Machine-learning estimates, not calculations

ML-estimated r2SCAN+rVV10 gives hexagonal vanadium aluminum carbide (10-10)/body-centered cubic lithium (110) a work of separation of 1.63 J/m².

ML-estimated r2SCAN+rVV10 predicts that orthorhombic perovskite gadolinium orthogallate (100)/orthorhombic scandium(III) selenide (001) has a work of separation of 1.36 J/m².

ML-estimated r2SCAN+rVV10 gives titanium disilicide (111) (Fddd)/hexagonal tungsten carbide (10-10) a work of separation of 2.91 J/m².

ML-estimated r2SCAN+rVV10 predicts that cubic sodium chloride (100)/cubic calcium oxide (100) has a work of separation of 0.34 J/m².

ML-estimated r2SCAN+rVV10 predicts that monoclinic lanthanum tantalate (001)/cubic aluminum phosphide (110) has a work of separation of 1.51 J/m².

ML-estimated r2SCAN+rVV10 predicts that cubic Ni3Ge (111)/rock-salt ThGe (100) has a work of separation of 2.87 J/m².

ML-estimated r2SCAN+rVV10 gives hexagonal beryllium (0001)/cubic trimolybdenum silicide (111) a work of separation of 3.98 J/m².

ML-estimated r2SCAN+rVV10 gives the CuPd (110)/calcium fluoride (111) (fluorite type) interface (remark: this method failed a lab check: a work of adhesion's change between two substrates) a work of separation of 0.53 J/m².